This document contains no calculations or measurements, only machine-learned estimates of what each named method would give. Some random noise has been added.

At the ML-estimated HSE06 level, the defect binding energy (pair and separate parts all uncharged, positive means bound) for the 1NN complex of S substituting for Ge with substitutional Cu on the Ge site in germanium is about 2.13 eV.
Our ML-estimated HSE06 estimate of the stepwise interstitial binding energy for the P2V complex in Si (Fd-3m) with an extra H atom between lattice sites attached (remark: all defects neutral) is about 2.25 eV.
When the complex formed when a single Zr interstitial joins a monovacancy with four Be substituted in its first shell in Ge (Fd-3m) (remark: all defects neutral) is treated with ML-estimated HSE06, the stepwise interstitial binding energy is 2.33 eV.
The table lists the ML-estimated HSE06 binding energy for the Zr_i defect and Sc at an interstitial site on neighbouring sites in Si (remark: all defects neutral) as 1.4 eV.
In ML-estimated HSE06, the binding energy (energy released when two neutral defects form a neutral pair) associated with the F_Si substitutional defect and a single Cr interstitial side by side in SiGe, ordered as zinc blende (the real alloy is random) is 2.15 eV.
Entry for interstitial Pd held at a vacancy whose nearest neighbours include four Ge in Si: ML-estimated HSE06 interstitial trapping energy (energy before capture minus energy after, neutral charge states throughout) = 3.1 eV.
The table lists the ML-estimated HSE06 attachment energy (one extra neutral interstitial joining a neutral cluster, positive if bound) for the Hf interstitial bound to a single P2V defect in germanium as 3.2 eV.
Using ML-estimated HSE06, we find that the defect-pair binding energy for a complex of a single Nb interstitial and the Re-on-Ge substitution at nearest-neighbour separation in SiGe (remark: all defects neutral) is about 1.9 eV.
Here the total binding energy (fully separated minus clustered, neutral charge states throughout) for the Te2Zn2V cluster in germanium is given by ML-estimated HSE06 as about 6.87 eV.
In ML-estimated HSE06, the neutral-pair binding energy associated with the P_Si substitutional defect with interstitial Na as its nearest neighbour in silicon is about 0.4 eV.
With exchange and correlation described by ML-estimated HSE06, the pair binding energy (neutral charge states, negative if unbound) for one C atom in an interstitial position immediately neighbouring one F atom in place of a host Ge atom in SiGe (F-43m) is 3.5 eV.
